Estimated by a model fitted to DFT

Crystal & Theory & Remark & Result \\
\hline
Pnma LaCrO3(001) with a P-6m2 WC(11-20) overlayer & ML-predicted r2SCAN+rVV10 & this method failed a lab check: work of separation & work of interfacial separation 2.09 J/m² \\
orthorhombic TlF$_3$(101) deposited on cubic C(110) & ML-predicted r2SCAN+rVV10 & - & work of interfacial separation 1.51 J/m² \\
P-31m Ta2N(0001) on P6/mmm AlB2(0001) & ML-predicted r2SCAN+rVV10 & - & work of interfacial separation 7.2 J/m² \\
P6/mmm HfB2(11-20) on I4/mcm TlInSe2(100) & ML-predicted r2SCAN+rVV10 & this method failed a lab check: work of separation & work of interfacial separation 1.45 J/m² \\
Pa-3 PdAs2(111) on P6/mmm ZrB2(0001) & ML-predicted r2SCAN+rVV10 & - & work of interfacial separation 3.87 J/m² \\
I4/mcm Ta5Si3(110) on Pm-3m LaPb3(110) & ML-predicted r2SCAN+rVV10 & - & work of interfacial separation 2.44 J/m² \\
hexagonal Mo$_2$GaC(0001) deposited on D019 Ti$_3$Al(10-10) & ML-predicted r2SCAN+rVV10 & - & work of interfacial separation 4.92 J/m² \\
C2/m Pt3Si(110) on Fd-3m NdPt2(111) & ML-predicted r2SCAN+rVV10 & - & work of interfacial separation 4 J/m² \\
C49 ZrSi$_2$(010) deposited on tetragonal ZnSnP$_2$(100) & ML-predicted r2SCAN+rVV10 & this method failed a lab check: work of separation & work of interfacial separation 1.95 J/m² \\
cubic Fe(111) deposited on tetragonal Nb$_3$B$_2$(111) & ML-predicted r2SCAN+rVV10 & - & work of interfacial separation 4.68 J/m² \\
hexagonal GdInO$_3$(10-10) deposited on cubic BaSnO$_3$(100) & ML-predicted r2SCAN+rVV10 & - & work of interfacial separation 1.83 J/m² \\
film of Ca(111) on Mo-terminated Mo$_3$Si(110) (A15 type) & ML-predicted r2SCAN+rVV10 & this method has passed no lab check, and failed one on pairs that react & work of separation (WoS) 2.34 J/m² \\
Fm-3m Al(100) on Fm-3m Ca(100) & ML-predicted r2SCAN+rVV10 & - & work of interfacial separation 1.68 J/m² \\
tetragonal FePd(101) deposited on orthorhombic FeSe$_2$(010) & ML-predicted r2SCAN+rVV10 & this method failed a lab check: work of separation & work of interfacial separation 2.09 J/m² \\
cubic SrPd$_2$(111) deposited on hexagonal Mg(0001) & ML-predicted r2SCAN+rVV10 & - & work of interfacial separation 1.67 J/m² \\
P-3m1 ZrTe2(0001) on Pnma BaCO3(100) & ML-predicted r2SCAN+rVV10 & this method failed a lab check: work of separation & work of interfacial separation 0.26 J/m² \\
Cmcm Fe3Al2Si4(010) on Pm-3m LaPb3(100) & ML-predicted r2SCAN+rVV10 & - & work of interfacial separation 2.04 J/m² \\
Pm-3m Ti3AlC(100) on Cmcm KCuO2(010) & ML-predicted r2SCAN+rVV10 & this method failed a lab check: work of separation & work of interfacial separation 0.55 J/m² \\
orthorhombic InPO$_4$(011) deposited on hexagonal GaN(11-20) & ML-predicted r2SCAN+rVV10 & - & work of interfacial separation 1.11 J/m² \\
Pnnm RuAs2(101) on P212121 As2O5(100) & ML-predicted r2SCAN+rVV10 & - & work of interfacial separation 1.94 J/m² \\
bct In(110) deposited on rhombohedral RbErO$_2$(10-14) & ML-predicted r2SCAN+rVV10 & this method failed a lab check: work of separation & work of interfacial separation 0.65 J/m² \\
cubic PtAl(110) deposited on cubic ScPt$_3$(111) & ML-predicted r2SCAN+rVV10 & - & work of interfacial separation 3.32 J/m² \\
pyrite CuS$_2$(110) deposited on orthorhombic Ru$_5$Si$_3$(110) & ML-predicted r2SCAN+rVV10 & - & work of interfacial separation 2.89 J/m² \\
cubic Co$_2$MnGa(110) deposited on double perovskite Ca$_3$WO$_6$(10-1) & ML-predicted r2SCAN+rVV10 & this method failed a lab check: work of separation & work of interfacial separation 1.79 J/m² \\
Fm-3m PaN(100) on I41/amd TiO2(101) & ML-predicted r2SCAN+rVV10 & this method failed a lab check: work of separation & work of interfacial separation 2.31 J/m² \\
P-3m1 MgBe2N2(0001) on Ama2 Sr2SnS4(100) & ML-predicted r2SCAN+rVV10 & - & work of interfacial separation 0.35 J/m² \\
cubic CoSi$_2$(111) deposited on tetragonal Ca$_2$ZnN$_2$(110) & ML-predicted r2SCAN+rVV10 & this method failed a lab check: work of separation & work of interfacial separation 2.01 J/m² \\
Pnma NiSi(001) on Pm-3m LuPd(100) & ML-predicted r2SCAN+rVV10 & - & work of interfacial separation 3.52 J/m² \\
B1 MgO(100) deposited on monoclinic HgCdO$_2$(11-1) & ML-predicted r2SCAN+rVV10 & - & work of interfacial separation 0.88 J/m² \\
Pnma LaYO3(100) on Cmc21 BaMgF4(010) & ML-predicted r2SCAN+rVV10 & - & work of interfacial separation 0.96 J/m² \\
face-centered cubic Al(100) deposited on cubic InAs(100) & ML-predicted r2SCAN+rVV10 & this method failed a lab check: work of separation & work of interfacial separation 1.5 J/m² \\
hexagonal CaAgAs(10-10) deposited on tetragonal CuBSe$_2$(101) & ML-predicted r2SCAN+rVV10 & - & work of interfacial separation 1.26 J/m² \\